Estimated by a model fitted to DFT

According to ML-estimated r²SCAN+rVV10, I4/mmm NbGa3(112) on R-3c Ga2O3(01-12) (remark: this method failed a lab check: work of separation) has a work of separation W_sep of 1.7 J m⁻². At the ML-estimated r²SCAN+rVV10 level, a CrB(111)/HfH2(101) stack shows a work of separation W_sep of 3.3 J m⁻². At the ML-estimated r²SCAN+rVV10 level, P4/nmm LaOF(001) on Fd-3m Ge(100) shows a work of separation W_sep of 0.9 J m⁻². At the ML-estimated r²SCAN+rVV10 level, Pm-3m Ni3Si(100) on I4/m Nb4N5(001) shows a work of separation W_sep of 3.2 J m⁻². According to ML-estimated r²SCAN+rVV10, a ScSe(100)/In(110) stack has a work of separation W_sep of 0.8 J m⁻². At the ML-estimated r²SCAN+rVV10 level, a MoSi2(001)/Ag2GeO3(001) stack (remark: this method failed a lab check: work of separation) shows a work of separation W_sep of 2.5 J m⁻². At the ML-estimated r²SCAN+rVV10 level, a ZnTe(110)/CdSnAs2(101) stack shows a work of separation W_sep of 0.5 J m⁻². According to ML-estimated r²SCAN+rVV10, Ru(0001) on MoC(10−11) (remark: this method has passed no lab check, and failed one on pairs that react) has a work of separation W_sep of 4.7 J m⁻². According to ML-estimated r²SCAN+rVV10, an Ag(100)/Ti2N(111) stack has a work of separation W_sep of 2.9 J m⁻². At the ML-estimated r²SCAN+rVV10 level, a GaP(100)/La4Ti3O12(10-14) stack shows a work of separation W_sep of 1.3 J m⁻². According to ML-estimated r²SCAN+rVV10, a Sr3As4(110)/LaCuO2(01-12) stack has a work of separation W_sep of 0.8 J m⁻². According to ML-estimated r²SCAN+rVV10, P63/mmc Zr(10-10) on Pm-3m TbHg(110) has a work of separation W_sep of 2.8 J m⁻². At the ML-estimated r²SCAN+rVV10 level, a ScB12(111)/HfW2(111) stack shows a work of separation W_sep of 7.8 J m⁻². At the ML-estimated r²SCAN+rVV10 level, an YAg(111)/SrMg2As2(0001) stack (remark: this method failed a lab check: work of separation) shows a work of separation W_sep of 1.4 J m⁻². At the ML-estimated r²SCAN+rVV10 level, a Ti3Se4(10-10)/Ta2C(01-11) stack shows a work of separation W_sep of 1.9 J m⁻². At the ML-estimated r²SCAN+rVV10 level, a Bi(01-12)/Ti2O(01-11) stack shows a work of separation W_sep of 1.9 J m⁻².